# Machine-learning estimates for materials that may not exist

| Crystal | Symmetry | Case | Functional | Remark | Result |
|---|---|---|---|---|---|
| 63.6ZrO2-15.6Y2O3-20.8BaO glass (mol%) | - | - | ML-r2SCAN+rVV10 | a learned potential made the glass | material density 5.31 g/cc |
| LiZnSi8GeN13 | Cm | - | ML-r²SCAN | - | optical dielectric constant calculated with r2SCAN 4.23 |
| NaAg3Ru2(SO4)6 | P-1 | - | ML-HSE06 | - | clamped-ion dielectric permittivity ε(∞) 3.14 |
| MgPt3(WO4)6 | R3 | - | ML-r²SCAN | - | enthalpy of formation -1.88 eV/atom |
| beta-AlF3 | - | O_{F} | ML-r2SCAN with HSE06 band edges | further charges may be stable | (+1/0) defect level above the top of the valence band 1.96 eV |
| Li2Ac2Ti3O10 | I4/mmm | (301) surface, from the bulk band edges | ML-HSE06 | - | ionisation energy 6.78 eV |
| LiZnIn3Bi4 | R3m | (11-20) surface | ML-r2SCAN+rVV10 | - | specific surface energy 0.47 J m⁻² |
| cubic Pt(111)/cubic NiO(100) stack | - | - | ML-r2SCAN+rVV10 with HSE06 band edges | this method failed a lab check | φBn 2.98 eV |